Estimates for ideal, clean interfaces

{"formula": "Be2C(111) (Fm-3m)/PbCl2(001) (Pnma)", "xc": "ML-predicted r2SCAN+rVV10", "work of separation [J/m²]": 0.4}
{"formula": "Ti6Ge5(011) (Ibam)/Hf5Ge3(10-11) (P6_3/mcm)", "xc": "ML-predicted r2SCAN+rVV10", "work of separation [J/m²]": 3.43}
{"formula": "CuPd(110)/Si3N4(0001) (α-silicon nitride type) stack", "xc": "ML-predicted r2SCAN+rVV10", "remark": "this method failed its lab check", "work of separation [J/m²]": 1.71}
{"formula": "HoTe(100) (Fm-3m)/Mg(0001) (P6_3/mmc)", "xc": "ML-predicted r2SCAN+rVV10", "work of separation [J/m²]": 0.89}
{"formula": "F-43m NbRuSb(100) on F-43m InP(100)", "xc": "ML-predicted r2SCAN+rVV10", "work of separation [J/m²]": 2.58}
{"formula": "ZrH2(112) (I4/mmm)/GaPO4(10-12) (P3_121)", "xc": "ML-predicted r2SCAN+rVV10", "remark": "this method failed a lab check: work of separation", "work of separation [J/m²]": 2.38}
{"formula": "Ru2Si(001) (Pnma)/ZrS2(0001) (P-3m1)", "xc": "ML-predicted r2SCAN+rVV10", "remark": "this method failed a lab check: work of separation", "work of separation [J/m²]": 1.27}
{"formula": "Ag(110) (Fm-3m)/ZrRu(110) (Pm-3m)", "xc": "ML-predicted r2SCAN+rVV10", "work of separation [J/m²]": 2.77}
{"formula": "FePt(001) (P4/mmm)/TmAu(100) (Pm-3m)", "xc": "ML-predicted r2SCAN+rVV10", "work of separation [J/m²]": 3.84}
{"formula": "Na(111) (Im-3m)/NiSb(10-10) (P6_3/mmc)", "xc": "ML-predicted r2SCAN+rVV10", "work of separation [J/m²]": 1.42}
{"formula": "Ni(111) on Ti-ended Ti3SiC2(0001) (312 MAX structure)", "xc": "ML-predicted r2SCAN+rVV10", "remark": "this method has passed no lab check, and failed one on pairs that react", "work of separation [J/m²]": 5.35}
{"formula": "Ba2ZrS4(001) (I4/mmm)/WO3(001) (P4/nmm)", "xc": "ML-predicted r2SCAN+rVV10", "work of separation [J/m²]": 0.36}
{"formula": "Li(110) on MgCO3(10−14) (calcite structure)", "xc": "ML-predicted r2SCAN+rVV10", "remark": "this method failed a lab check: a work of adhesion's change between two substrates", "work of separation [J/m²]": 0.74}
{"formula": "Ni3B(001) (Pnma)/Ba2ZnAs2(110) (Ibam)", "xc": "ML-predicted r2SCAN+rVV10", "remark": "this method failed a lab check: work of separation", "work of separation [J/m²]": 1.57}
{"formula": "Ni3Si(100) (Pm-3m)/Zr2Si(001) (I4/mcm)", "xc": "ML-predicted r2SCAN+rVV10", "work of separation [J/m²]": 4.62}
{"formula": "Fm-3m Fe3Al(110) on I-42d ZnSnP2(110)", "xc": "ML-predicted r2SCAN+rVV10", "remark": "this method failed a lab check: work of separation", "work of separation [J/m²]": 2.49}